Rough figures, taken from calculations and perturbed at random.

For the band offset CBM(Sr0.5Pb0.5Hf0.5Ti0.5O3) − CBM(NaNbO3) for the junction between NaNbO3 and Sr0.5Pb0.5Hf0.5Ti0.5O3 on a (001) SrTiO3 substrate (remark: this method failed a lab check: barrier for electrons), the approximate dielectric-dependent hybrid + SOC value is 1.29 eV.
Applied to the junction between BaxCa1−xTiO3 (x = 0.5) and CaHfO3 on a (001) SrTiO3 substrate (remark: this method failed a lab check: barrier for electrons), approximate dielectric-dependent hybrid + SOC gives the band offset CBM(CaHfO3) − CBM(Ba0.5Ca0.5TiO3) as about 2.82 eV.
With the approximate HSE06 + SOC functional, the band offset CBM(GaP) − CBM(GaAs0.625P0.375) for the junction between GaAs1−xPx (x = 0.375) and GaP on a (110) GaAs0.1875P0.8125 substrate works out to about 0.1 eV.
The approximate HSE06 + SOC number for the band offset CBM(In0.5625Al0.375Ga0.0625Sb) − CBM(In0.5Al0.5Sb) of In0.5Al0.5Sb/In0.5625Al0.375Ga0.0625Sb on In0.5Al0.5Sb(001) is about -0.48 eV.
In the approximate HSE06 + SOC description of the junction between In0.25Al0.75As0.9375P0.0625 and In0.375Al0.625As0.5P0.5 on a (001) GaAs0.6875Sb0.3125 substrate, the band offset CBM(In0.375Al0.625As0.5P0.5) − CBM(In0.25Al0.75As0.9375P0.0625) is 0.10 eV.
The approximate HSE06 + SOC value of the band offset CBM(GaAs0.5Sb0.5) − CBM(In0.5Al0.5As) for the junction between InxAl1−xAs (x = 0.5) and GaAs1−xSbx (x = 0.5) on a (001) InP substrate is -0.12 eV.
If approximate HSE06 + SOC is used for the junction between Al0.5Ga0.5As0.875P0.125 and GaAs on a (001) GaAs substrate, the resulting band offset CBM(GaAs) − CBM(Al0.5Ga0.5As0.875P0.125) is -0.15 eV.
